Estimated by a model fitted to DFT

When the 1NN complex of the K_i defect with substitutional Sb on the In site in zinc-blende InP is calculated with surrogate HSE06, the charge-neutral pair binding energy is -0.02 eV.
We ran ML-estimated HSE06 on Nb on Hf's site next to interstitial Li in monoclinic HfO2 (space group P21/c) and found that its pair binding energy for a Fermi level at the host's own trapped hole's level is -0.09 eV.
When the nearest-neighbour configuration of a single Te interstitial and substitutional B on the Zn site in zinc-blende ZnTe is calculated with ML-estimated HSE06, the binding energy in the neutral charge state is 0.67 eV.
When the Ni_i-Ni_i complex in cubic diamond (C) is calculated with ML-HSE06, the binding energy of the pair in charge state -2 is 0.95 eV.
When a complex of Be in place of one Hf atom and substitutional Ga on the Hf sublattice in HfZrO4 (space group Pc) (an ordered alloy) is calculated with estimated HSE06, the reaction energy gain for Be_Hf(-2) + Ga_Hf(-1) → Be_Hf–Ga_Hf(-3) is 0.05 eV.
We ran ML-predicted HSE06 on the nearest-neighbour pair of the P-on-N substitution and a single Fe atom replacing Al in wurtzite AlN and found that its binding energy (positive if they attract) (Fe_Al(+1) + P_N(+2) → Fe_Al–P_N(+3)) is 1.03 eV.
We ran estimated HSE06 on a complex of Ba on the Ga site and a Zn atom occupying a Ga site in monoclinic Ga2O3 and found that its binding energy in the neutral charge state is 0.82 eV.
We ran ML-HSE06 on the F_Te-In_Cd complex in zinc-blende CdTe (space group F-43m) and found that its pair binding energy at total charge +2 is -0.17 eV.